Neural-network predictions for known or invented materials

Co1 Sb2 Te5 [No. 99]
functional: ML-r2SCAN+rVV10
estimated bandgap: 0.00 eV

ZrIr<sub>2</sub>/InP(001) stack
functional: ML-r2SCAN with HSE06 band edges
remark: this method failed a lab check
n-type barrier height: 0.28 eV

Ag2 O14 Pa2 Sr3 V2 [No. 2], temperature: 300
functional: ML-r2SCAN
isotopically pure average lattice thermal conductivity at room temperature (r2SCAN, BTE): 1.07 W m⁻¹ K⁻¹

Ba3 Cl1 In1 Se4 [No. 140], Mg on the In site (Mg<sub>In</sub>)
functional: ML-r2SCAN+rVV10 with HSE06 band edges
remark: further charges may be stable
E(0/−) - E<sub>VBM</sub>: 0.64 eV

In0.9375Ga0.0625Sb/InSb on In0.1875Al0.8125Sb(001)
functional: ML-HSE06 with spin–orbit coupling
remark: this method failed a lab check
barrier height for electrons going from In<sub>0.9375</sub>Ga<sub>0.0625</sub>Sb to InSb: 0.03 eV

F24 K3 N3 Os1 Zn1 [No. 92]
functional: ML-r2SCAN
hole mass: 30.5 m₀

Mg1 Pt1 [No. 62], (011) face
functional: ML-r2SCAN+rVV10
vacuum work function: 3.98 eV

W-terminated WC(0001) with a Cr(110) overlayer
functional: ML-r2SCAN+rVV10
remark: this method failed a lab check
ideal work of separation: 5.04 J/m2

a-GePTeSe (atomic ratio Ge:P:Te:Se = 20:5:8:67)
functional: ML-r2SCAN+rVV10
remark: a learned potential made the glass
energy of formation: -0.10 eV/atom

Pmmn Ag3Sn(100) on Fd-3m ZnGa2O4(100)
functional: ML-r2SCAN+rVV10
remark: this method failed a lab check
ideal work of separation: 1.27 J/m2

Cu1 Ga1 Sb5 Sc6 [No. 193], Sc vacancy hopping, path: the easiest
functional: ML-r2SCAN+rVV10 on a learned potential's paths
diffusion barrier: 1.58 eV

Br1 Cl2 Pu1 [No. 9]
functional: ML-HSE06
ε<sub>∞</sub>: 3.51

B<sub>8</sub>H<sub>20</sub>C<sub>8</sub>N<sub>2</sub>O [No. 4]
functional: ML-r2SCAN
ε<sub>∞</sub>: 2.62

Ni<sub>2</sub>Ge/ZnO(10-10) stack
functional: ML-r2SCAN
specific interfacial energy: 1.40 J/m2

Ba1 Ca2 O4 Zn1 [No. 63], Ca_Zn + Zn_Ca antisite pair, charge: 0
functional: ML-r2SCAN
formation energy of a close antisite pair: 2.21 eV

C<sub>6</sub>H<sub>12</sub>Li<sub>2</sub>O<sub>12</sub>S<sub>2</sub> [No. 2]
functional: ML-HSE06
estimated bandgap: 4.50 eV